Ag$_{6}$Hf$_{5}$K$_{4}$Cl$_{30}$ [Cc] was studied in ML-HSE06, where its predicted band gap equals 4.1 eV.
Within ML-r2SCAN+rVV10, the HfSi(111)–Ru(0001) interface (remark: this method failed a lab check) is found to have an interfacial work of separation of 4.5 J/m².
Within ML-r2SCAN, glassy Al$_{31.7}$Ba$_{8.3}$B$_{1.7}$O$_{58.3}$ (remark: a learned potential made the glass) is found to have an ε$_{s}$ of 9.
glassy Ti$_{17.2}$Si$_{10.7}$Al$_{6.5}$O$_{65.6}$ was studied in ML-r2SCAN (remark: a learned potential made the glass), where its ε$_{s}$ equals 12.
The (001) surface plane of Ru$_{3}$Co [P4/mmm] was studied in ML-RPBE, where its RPBE ΔE$_{ads}$(*N) equals -0.8 eV.
orthorhombic MgSiN$_{2}$(010) on top of trigonal MgAl$_{2}$C$_{2}$(10$\bar{1}$1) was studied in ML-r2SCAN+rVV10 (remark: this method failed a lab check), where its interfacial work of separation equals 1.8 J/m².
GaP/Al0.1875Ga0.8125As on AlAs0.875Sb0.125(001) was studied in ML-HSE06+SOC (remark: this method failed a lab check), where its conduction band step from the first layer to the second layer equals 0.1 eV.
TaHf$_{3}$Si$_{3}$GeB$_{4}$ [Immm] was studied in ML-r2SCAN, where its bulk modulus K equals 190 GPa.
Within ML-r2SCAN+rVV10, two-layer VO$_{2}$Br (remark: this method failed a lab check) is found to have a work of adhesion of 0.24 J/m².
BaCaSe2 [R3m] was studied in ML-DD-r2SCANH with spin-orbit coupling, where its predicted band gap equals 3.2 eV.
Within ML-HSE06, Mg on In's site in InGaN2 [I-42d] (remark: further charges may be stable) is found to have a (0/−1) acceptor level above the valence band of 0.0 eV.
Within ML-HSE06+SOC, In0.0625Al0.625Ga0.3125P/In0.25Ga0.75As0.8125P0.1875 on GaP(001) (remark: this method failed a lab check) is found to have a conduction band step from the first layer to the second layer of 0.1 eV.
Pm-3m BaMoO3(100) on P-43m Cu3VS4(110) was studied in ML-r2SCAN+rVV10 (remark: this method failed a lab check), where its interfacial work of separation equals 1.1 J/m².
Ba$_{3}$As$_{6}$PPdPt$_{4}$ [Imm2] was studied in ML-r2SCAN, where its shear modulus equals 39 GPa.
Within ML-r2SCAN+U, V$_{2}$NiO$_{4}$ [Imma] is found to have a shear modulus of 69 GPa.
Al$_{0.7}$Er$_{0.3}$O$_{1.5}$ on top of GaN was studied in ML-r2SCAN with hybrid band edges (remark: a learned potential made the glass; this method failed a lab check; 4f levels left out), where its ΔE$_{c}$ (insulator relative to the semiconductor) equals 2.2 eV.
β-Al0.5In0.5GaO3/β-Al1.25In0.5Ga0.25O3 on β-Al0.25In0.5Ga1.25O3(010) was studied in an ML model of a dielectric-dependent hybrid+SOC (remark: this method failed a lab check), where its conduction band step from the first layer to the second layer equals 0.5 eV.
BaBAsS$_{4}$ [Pnma] was studied in ML-HSE06, where its predicted band gap equals 3.3 eV.
Within ML-r2SCAN+rVV10, amorphous Hf49La23Si18Zr10 oxide (remark: a learned potential made the glass) is found to have a Young's modulus E of 110 GPa.
Within ML-r2SCAN+U, FeCu$_{4}$Mg$_{2}$LiO$_{8}$ [P$\bar{4}$m2] is found to have a predicted band gap of 1.2 eV.
Within ML-r2SCAN, CoMn$_{2}$GeC [C2/m] is found to have a Drude plasma energy ħΩ_p of 2.2 eV.
Pm-3m MgPd(111) on R-3c GaF3(0001), fit 3 was studied in ML-r2SCAN+rVV10 with HSE06 band edges (remark: this method failed a lab check), where its n-type barrier height equals 1.1 eV.
Cu migration by the vacancy mechanism in Cu3SbI4 [Pmn21] (charge: 1, path: the easiest) was studied in ML-HSE06 on a learned potential's paths, where its E$_{m}$ equals 0.5 eV.
The (311) surface of Al3CrNi2Te2O12 [C2/c] (from the bulk band edges) was studied in ML-HSE06, where its ionization potential (IP) equals 6.6 eV.
H$_{14}$C$_{5}$N$_{5}$O$_{2}$ [P2$_{1}$] was studied in ML-r2SCAN+rVV10 and HSE06, where its static dielectric constant equals 4.0.
Within ML-r2SCAN, the (111) surface plane of Ga$_{4}$MgSc$_{5}$ [P4/mmm] is found to have an E$_{vac}$ − E$_{F}$ of 3.8 eV.
Within ML-r2SCAN, Cd24Sn7MnO32 [Cm] is found to have a predicted band gap of 0.0 eV.
Sb$_{Ge}$ in InLaGeS$_{4}$ [P2$_{1}$] was studied in ML-r2SCAN+rVV10 with HSE06 band edges (remark: further charges may be stable), where its (+1/0) donor level above the valence band equals 0.8 eV.
Within ML-r2SCAN+rVV10, MgZn3Pt4O12 [P31c] is found to have a shear modulus of 62 GPa.
HgO [P41] was studied in ML-r2SCAN+D4, where its formation enthalpy equals -0.4 eV/atom.
amorphous Ge32Sr22Se46 was studied in ML-r2SCAN with HSE06's shift (remark: a learned potential made the glass; this method failed a lab check), where its predicted optical band gap E$_{g}$ from the Tauc plot equals 1.6 eV.
C9H8Cl7NNi [P-1] was studied in ML-r2SCAN+rVV10, where its effective mass of a hole (m*$_{h}$) equals 10 m_e.